A fitted model's guesses for known or invented materials (not simulated directly):

Within ML-DFT (r2SCAN), CaLa3Mg13In7Ag (space group P1) is found to have a formation energy of -0.32 eV atom⁻¹.